Surrogate-model predictions for real and hypothetical materials

crystal; space group; case; functional; remark; result
Cr in Pd at 400 K; -; -; ML-DFT-r2SCAN; -; intergranular segregation free energy -0.07 eV
Hf₂O(AsO₄)₂; C2/m, #12; (2 0 1̄) facet, from the bulk band edges; ML-DFT-HSE06; -; ionization energy 9.16 eV
Ti₂Al; P6₃/mmc, #194; -; ML-DFT-r2SCAN; -; heat of formation -0.35 eV/atom
Mn₃Pd gate electrode on amorphous Al₂O₃, with 4.5 interfacial O atoms per nm²; -; -; ML-DFT-r2SCAN; "a learned potential made the glass; this method failed a lab check"; effective work function of the metal on the dielectric 5.09 eV
1L PdSe₂/Ca₂N; -; -; ML-r2SCAN+rVV10 with HSE06 band edges; this method failed a lab check; n-type barrier height 0.94 eV
RbHgSnAs₂; P1̄, #2; -; ML-DFT-r2SCAN; -; ion-clamped dielectric constant (r²SCAN) 9.7
YB₁₂ on an InAs (110) substrate; -; -; ML-DFT-r2SCAN; -; interface energy per unit area 1.70 J m-2
amorphous W52In48 oxide; -; -; ML-r2SCAN+rVV10; a learned potential made the glass; volumetric mass density 6.44 g cm⁻³
crystalline HfMoC2 on amorphous HfO2; -; -; ML-DFT-r2SCAN; "a learned potential made the glass; this method failed a lab check"; effective work function of the metal on the dielectric 4.15 eV
a-Sn₁₁.₉B₇.₂W₇.₂Ta₅O₆₈.₇; -; -; ML-r2SCAN+rVV10; a learned potential made the glass; formation energy per atom -2.20 eV/atom
Rb2CaEuBi2; P-4m2; -; ML-r2SCAN+rVV10; -; effective mass of electrons 0.33 m0
PbSn₀.₇₅Hf₀.₂₅O₃/BaGe₀.₅Sn₀.₅O₃ heterojunction, coherently strained to (001)-oriented PbSnO₃; -; -; an ML model of a dielectric-dependent hybrid + SOC; this method failed a lab check; CBM of BaSn₀.₅Ge₀.₅O₃ relative to PbHf₀.₂₅Sn₀.₇₅O₃ -2.57 eV